Approximate values from a learned model for real and hypothetical materials

Within ML-HSE06, a (01-14) slab of Ce₂N₂S (space group P-3m1, no. 164) (from the bulk band edges) is found to have a valence band maximum below the vacuum level of 5.27 eV.

ordered PaTa₀.₅Nb₀.₅O₅ (space group C2/c, no. 15) was studied in ML-r2SCAN+rVV10, where its estimated energy band gap equals 3.10 eV.

Within ML-r2SCAN, a (31-1) slab of C₃Ce₆O₅Ti₁₅ (space group P2/c, no. 13) is found to have a surface energy of 1.55 J m⁻².

Within ML-HSE06, CaHfO₆Sc₂ (space group R3, no. 146) is found to have an estimated energy band gap of 6.39 eV.

The (112) surface of MnTaN2 (space group Cmcm) was studied in ML-BEEF-vdW, on RPBE's structures, where its OOH adsorption energy (BEEF-vdW) equals 1.90 eV.

Pnma YScO3(001) on F-43m CdTe(110) was studied in ML-r2SCAN+rVV10 with HSE06 band edges, where its VBO (YScO₃ relative to CdTe) equals -1.80 eV.

Within ML-r2SCAN, a (100) slab of alpha-Ge₂Mo is found to have a surface energy of 1.91 J m⁻².

Within ML-r2SCAN with HSE06 band edges, MnAlGe on diamond(110) (remark: this method failed a lab check) is found to have a φBn of 4.28 eV.